Within ML-DFT-r2SCAN, HfTiAg$_2$ (space group P4/mmm, tetragonal) is found to have an α$_s$ (opaque sample) of 40 %.
CaIr$_6$SbP$_3$ (space group P$\bar{6}$m2, hexagonal) was studied in ML-DFT-r2SCAN, where its α$_s$ (opaque sample) equals 51 %.
Zr$_4$RhAs (space group I422, tetragonal) was studied in ML-DFT-r2SCAN, where its α$_s$ (opaque sample) equals 39 %.
La2Pd4SbP3 (space group P-4m2) was studied in ML-DFT-r2SCAN, where its α$_s$ (opaque sample) equals 47 %.
Within ML-DFT-r2SCAN, Sc$_5$AsO$_5$ (space group C2/m, monoclinic) is found to have an α$_s$ (opaque sample) of 68 %.
La$_2$AlZn$_{11}$Pd$_5$ (space group I4/mmm, tetragonal) was studied in ML-DFT-r2SCAN, where its α$_s$ (opaque sample) equals 33 %.
Within ML-DFT-r2SCAN, Sr2Ca2Hf2CuPt (space group Fm-3) is found to have an α$_s$ (opaque sample) of 44 %.
Within ML-DFT-r2SCAN, Sr2Pt4BiAs3 (space group P-4m2) is found to have an α$_s$ (opaque sample) of 45 %.
La$_4$RhPt (space group P4/mmm, tetragonal) was studied in ML-DFT-r2SCAN, where its α$_s$ (opaque sample) equals 41 %.
MgPtCuIn (space group F$\bar{4}$3m, cubic) was studied in ML-DFT-r2SCAN, where its α$_s$ (opaque sample) equals 26 %.
Within ML-DFT-r2SCAN, TiNi$_3$ (space group P6$_3$/mmc, hexagonal) is found to have an α$_s$ (opaque sample) of 37 %.
Rh7Sn3 (space group C2/m) was studied in ML-DFT-r2SCAN, where its α$_s$ (opaque sample) equals 36 %.
Mg$_6$RhPt$_5$ (space group Cmmm, orthorhombic) was studied in ML-DFT-r2SCAN, where its α$_s$ (opaque sample) equals 31 %.
CuGa$_2$Si$_2$ (space group R$\bar{3}$m, rhombohedral) was studied in ML-DFT-r2SCAN, where its α$_s$ (opaque sample) equals 38 %.
Within ML-DFT-r2SCAN, Ir3N2 (space group I4/mmm) is found to have an α$_s$ (opaque sample) of 33 %.
Within ML-DFT-r2SCAN, Y$_3$Pd$_4$Sb$_4$O$_2$ (space group I4/mmm, tetragonal) is found to have an α$_s$ (opaque sample) of 51 %.